Nickel on the magnesium site (Ni_Mg) in cubic trimagnesium diarsenide in Ia-3 was studied in ML-DFT-HSE06 (remark: further charges may be stable), where its (-1/0) charge transition level above the VBM equals 1.2 eV.
Antisite phosphorus on the gallium sublattice (P_Ga) in Ga2YP3 in Imm2 was studied in ML-r²SCAN with HSE06 band edges (remark: further charges may be stable), where its (-1/0) charge transition level above the VBM equals 1.2 eV.
A copper monovacancy (V_Cu) in AgCu2PSe4 in I-42m was studied in ML-r²SCAN with HSE06 band edges (remark: further charges may be stable), where its (-1/0) charge transition level above the VBM equals 0.0 eV.
Within ML-DFT-HSE06, antimony on the selenium site (Sb_Se) in CuIn3P2Se2 in P-4m2 (remark: further charges may be stable) is found to have a (-1/0) charge transition level above the VBM of 0.6 eV.
Within ML-DFT-HSE06, a fluorine monovacancy (V_F) in K3Sn2ClF6 in R-3c (remark: further charges may be stable) is found to have a (-1/0) charge transition level above the VBM of 3.5 eV.
Nitrogen on the sulfur site (N_S) in dirubidium disulfide (Rb2S2) in P-62m was studied in ML-DFT-HSE06 (remark: further charges may be stable), where its (-1/0) charge transition level above the VBM equals 2.4 eV.
Within ML-r²SCAN with HSE06 band edges, Zn at the B position in KNa2BO3 in Pmmn, No. 59 (remark: further charges may be stable) is found to have a (-1/0) charge transition level above the VBM of 2.3 eV.
Aluminum on the germanium site (Al_Ge) in olivine-type NaSmGeO4 was studied in ML-r²SCAN with HSE06 band edges (remark: further charges may be stable; 4f levels left out), where its (-1/0) charge transition level above the VBM equals 1.8 eV.
Within ML-DFT-HSE06, tungsten on the zirconium site (W_Zr) in zirconium oxide (ZrO2) in Pbca (remark: further charges may be stable) is found to have a (-1/0) charge transition level above the VBM of 4.7 eV.
Nitrogen on the selenium site (N_Se) in beryllium selenide (BeSe) in F-43m was studied in ML-DFT-HSE06 (remark: further charges may be stable), where its (-1/0) charge transition level above the VBM equals 0.2 eV.
Within ML-DFT-HSE06, tungsten on the tantalum site (W_Ta) in alumotantite (aluminium tantalate) (remark: further charges may be stable) is found to have a (-1/0) charge transition level above the VBM of 4.0 eV.
Within ML-r²SCAN with HSE06 band edges, magnesium on the lanthanum site (Mg_La) in lanthanum(III) selenite (La2(SeO3)3) in Pnma (remark: further charges may be stable) is found to have a (-1/0) charge transition level above the VBM of 1.2 eV.
An oxygen monovacancy (V_O) in FePtPaO6 in P-31c was studied in ML-DFT-HSE06 (remark: further charges may be stable), where its (-1/0) charge transition level above the VBM equals 2.2 eV.
Fluorine on the oxygen site (F_O) in BaLa2PtO5 in P4/mbm was studied in ML-DFT-HSE06 (remark: further charges may be stable), where its (-1/0) charge transition level above the VBM equals 3.1 eV.
Within ML-DFT-HSE06, nitrogen on the sulfur site (N_S) in CuPt2S4 in P2/m (remark: further charges may be stable) is found to have a (-1/0) charge transition level above the VBM of 0.1 eV.
N on O's site in Ca3Al3NbGe2O14 in P321 was studied in ML-DFT-HSE06 (remark: further charges may be stable), where its (-1/0) charge transition level above the VBM equals 2.3 eV.
Within ML-r²SCAN with HSE06 band edges, silicon on the nitrogen site (Si_N) in Ca3BN3 in P4/mmm (remark: further charges may be stable) is found to have a (-1/0) charge transition level above the VBM of 0.4 eV.
A phosphorus monovacancy (V_P) in phosphorus(V) oxide (P2O5) in P2_1/m was studied in ML-r²SCAN+rVV10 with HSE06 band edges (remark: further charges may be stable), where its (-1/0) charge transition level above the VBM equals 2.8 eV.
Within ML-DFT-HSE06, nickel on the hafnium site (Ni_Hf) in tetragonal hafnium dioxide (remark: further charges may be stable) is found to have a (-1/0) charge transition level above the VBM of 1.0 eV.
Within ML-r²SCAN with HSE06 band edges, antisite germanium on the magnesium sublattice (Ge_Mg) in Ag2MgGeSe4 in Pmn2_1 (remark: further charges may be stable) is found to have a (-1/0) charge transition level above the VBM of 1.4 eV.
An iridium monovacancy (V_Ir) in iridium diphosphide (IrP2) in P2_1/c was studied in ML-DFT-HSE06 (remark: further charges may be stable), where its (-1/0) charge transition level above the VBM equals 0.8 eV.
Oxygen on the nitrogen site (O_N) in magnesium carbodiimide (MgCN2) in R-3m was studied in ML-r²SCAN with HSE06 band edges (remark: further charges may be stable), where its (-1/0) charge transition level above the VBM equals 3.3 eV.
Nitrogen on the selenium site (N_Se) in CsTbZnSe3 in Cmcm was studied in ML-DD-RSH-CAM (remark: further charges may be stable; 4f levels left out), where its (-1/0) charge transition level above the VBM equals 0.8 eV.
Antisite sulfur on the gallium sublattice (S_Ga) in Cu2GaBS4 in I-4 was studied in ML-DFT-HSE06 (remark: further charges may be stable), where its (-1/0) charge transition level above the VBM equals 0.9 eV.